Machine-learning estimates, not calculations

formula; theory; remark; work of separation W_sep [J/m^2]
spinel magnesium indium sulfide (100)/orthorhombic cobalt sulfarsenide (010); ML-predicted r2SCAN+rVV10; -; 0.67
Fe(110) on TiO2(101) (anatase structure); ML-predicted r2SCAN+rVV10; this method failed a lab check: a work of adhesion's change between two substrates; 1.5